Estimated by a model fitted to DFT

Q: What does estimated r2SCAN+rVV10 give for I41/amd Mo2N(001) on I4/mmm Ca4Sb2O(001) (remark: this method failed a lab check: work of separation)?
A: The work of separation (WoS) is 1.2 J/m^2.

Task: estimate the estimated r2SCAN+rVV10 result for Mg(0001) on TiSi2(010) (C54 structure) (remark: this method has passed no lab check, and failed one on pairs that react).
Answer: interfacial cleavage energy 1.74 J/m^2

Q: What does estimated r2SCAN+rVV10 give for P43212 Y2Ge2O7(001) on I4/mmm Ba2ZrS4(001)?
A: The work of separation (WoS) is 0.88 J/m^2.

Q: What does estimated r2SCAN+rVV10 give for P-62m TaN(10-10) on F-43m VFeSb(110) (remark: this method failed a lab check: work of separation)?
A: The work of separation (WoS) is 3.26 J/m^2.